Learned estimates of DFT results for materials that may not exist:

trigonal CuF₆Sr₂ (P3̄, trigonal) was studied in ML-r2SCAN+U+rVV10, where its volume equals 13 Å³/atom.